Surrogate-model predictions

- 4H-carborundum, defect pair of a chlorine dopant on a silicon site and an interstitial beryllium atom (Cl_Si–Beᵢ): ML-HSE (remark: shallow levels aren't counted) transition level above valence band (+2/+1) 1.18 eV
- polar orthorhombic hafnium(IV) oxide (Pca2₁), defect pair of a tungsten dopant on a hafnium site and a tungsten dopant on a hafnium site (WHf–WHf): surrogate HSE (remark: shallow levels aren't counted) transition level below conduction band (+3/+2) 3.27 eV
- α-aluminum(III) oxide, defect pair of a silver dopant on an aluminum site and an arsenic dopant on an aluminum site (AgAl–AsAl): surrogate HSE binding energy (positive if they attract) (Ag_Al(-2) + As_Al(0) → Ag_Al–As_Al(-2)) 0.27 eV